* monoclinic Lu$_2$La$_2$GeC$_3$ (space group Cc), (31$\bar{1}$) surface plane: ML-DFT (r2SCAN) WF 2.76 eV
* cubic Th$_3$ScSb$_4$ (space group Pm$\bar{3}$m), (100) surface plane: ML-RPBE ΔE_CH$_3$* (RPBE) 0.70 eV
* interface of ZnCdSe (87.5% Zn) with Al$_{0.4375}$Ga$_{0.5625}$As$_{0.625}$P$_{0.375}$, coherently strained to (001)-oriented AlP: ML-HSE06 + spin-orbit coupling (remark: this method failed a lab check) ΔE$_c$ (Al$_{0.4375}$Ga$_{0.5625}$As$_{0.625}$P$_{0.375}$ relative to Zn$_{0.875}$Cd$_{0.125}$Se) 0.14 eV
* tetragonal In$_2$La$_3$O$_6$ (space group I4/mmm): ML-PBEsol + spin-orbit coupling electrical resistivity at 300 K 47 μΩ-cm
* amorphous P60Mg40 oxynitride with 12% N: ML-DFT (r2SCAN) (remark: a learned potential made the glass) static relative permittivity 6.37
* FeSi4O12 (space group P21): ML-r²SCAN+U effective mass of holes 17.5 m0
* tetragonal Li$_5$Ge$_{10}$Te$_{12}$O$_8$ (space group P$\bar{4}$2m): ML-r²SCAN+rVV10 enthalpy of formation -0.91 eV per atom
* monoclinic TaBiCaO$_5$ (space group P2$_1$/c), oxygen vacancy (V$_\text{O}$): ML-r²SCAN with HSE06 band edges (remark: further charges may be stable) transition level ε(0/-1) measured from the VBM 4.08 eV
* Sn5Br6Cl4 (space group R3): ML-r²SCAN+U+rVV10 (remark: without LO-TO splitting) highest Γ-point phonon frequency 228 cm-1
* PbSnO3/BiGaO3 on SrTi0.5Ge0.5O3(001): an ML model of a dielectric-dependent hybrid + spin-orbit coupling (remark: this method failed a lab check) ΔE$_v$ (PbSnO$_3$ relative to BiGaO$_3$) -0.34 eV
* SrAl2Ge2 (space group I4/mmm), (100) surface: ML-DFT (r2SCAN) surface energy per unit area 0.63 J/m²
* copper containing dissolved technetium at 550 kelvin: ML-DFT (r2SCAN) free energy change per solute atom on segregation from the bulk to grain boundaries -0.30 eV
* tetragonal SnZn$_2$AuSr (space group I4mm), neutral zinc vacancy (V$_\text{Zn}$), Zn-rich conditions: ML-DFT (r2SCAN) formation energy E$_f$ 0.77 eV
* non-crystalline Sc-Se-As (35 at.% Se and 22 at.% As, balance Sc): ML-r²SCAN with HSE06's shift (remark: a learned potential made the glass; this method failed a lab check) predicted E$_g$ (Tauc) 2.16 eV
* triclinic InAlLi$_2$Rb$_4$As$_4$ (space group P$\bar{1}$), iron-on-indium substitution (Fe$_\text{In}$): ML-r²SCAN+rVV10 with HSE06 band edges (remark: further charges may be stable) transition level ε(0/-1) measured from the VBM 1.07 eV
* tetragonal Co$_2$Fe$_3$ (space group P4/mmm): ML-r²SCAN, quasi-harmonic to first order average linear CTE at 300 K (r2SCAN) 8.9 ppm/°C